Machine-learning estimates, not calculations

formula, case, functional, result
wurtzite GaN, substitutional Ge on the Ga site immediately neighbouring I occupying one N site, ML-predicted HSE06, binding energy of the neutral pair 0.36 eV
4H-SiC, "extra, interstitial F atom beside an extra, interstitial Co atom", estimated HSE06, Fermi-level-dependent binding energy at mid-gap 0.95 eV
"crystalline InGaZnO4, with Ga and Zn ordered in rows", 1NN complex of the Sr-on-In substitution with an empty Ga lattice site, ML-predicted HSE06, binding energy of the complex formed via Sr_In(0) + v_Ga(0) → Sr_In–v_Ga(0) 1.28 eV
rhombohedral LaAlO3, Cu on La's site next to Sr on La's site, ML-HSE06, binding energy with the Fermi level at the valence band's top 0.46 eV
monoclinic ZrO2, 1NN complex of substitutional F on the O site with a single I atom replacing O, estimated HSE06, reaction energy gain for F_O(0) + I_O(-1) + e⁻ → F_O–I_O(-2) 0.66 eV
zinc-blende ZnSe, single Ge atom replacing Zn adjacent to Br at a site normally held by Se, ML-HSE06, association energy for Br_Se(+1) + Ge_Zn(0) → Br_Se–Ge_Zn(+1) 0.46 eV
zircon-type hafnium(IV) silicate, defect pair of a Na-for-Si substitution and a vanadium interstitial defect, ML-estimated HSE06, E_bind for Na_Si⁰ + vanadium_i³⁺ -> (Na_Si-vanadium_i)³⁺ (positive = bound) 1.43 eV
wurtzite ZnO, complex of Cl substituting for O and a Ni atom at an interstitial site, ML-predicted HSE06, "binding energy, neutral complex from neutral partners -0.01 eV"
zinc-blende BAs, La on B's site next to interstitial Cr, estimated HSE06, binding energy (positive if they attract) (between neutral defects) 0.37 eV
periclase (MgO), substitutional Sn on the Mg site adjacent to I occupying one O site, estimated HSE06, Fermi-level-dependent binding energy at the valence band's top -1.45 eV
β-Ga2O3, Ta occupying one Ga site immediately neighbouring the Mg_Ga substitutional defect, ML-predicted HSE06, energy released by the reaction Mg_Ga(-1) + Ta_Ga(+2) → Mg_Ga–Ta_Ga(+1) 0.98 eV
zinc-blende ZnTe, first-neighbour pair formed by substitutional Zr on the Zn site and interstitial Cu, surrogate HSE06, binding energy (positive if they attract) (Zr_Zn(0) + Cu_i(+1) → Zr_Zn–Cu_i(+1)) 0.4 eV
alpha-quartz SiO2, nearest-neighbour pair of an interstitial C atom and As substituting for Si, surrogate HSE06, pair binding energy (As_Si(-1) + C_i(0) → As_Si–C_i(-1)) 2.03 eV
monoclinic HfO2, Hf substituting for O as a nearest neighbour of one Na atom in an interstitial position, ML-HSE06, Fermi-level-dependent binding energy at the host's own trapped hole's level -0.94 eV
zinc-blende ZnS, As on S's site next to interstitial Cl, ML-HSE06, defect-pair binding energy for As_S(-1) + Cl_i(-1) → As_S–Cl_i(-2) -0.24 eV
wurtzite BeO, N on O's site next to Te on O's site, ML-HSE06, binding energy (positive if they attract) (Fermi level at the valence band's top) 0.18 eV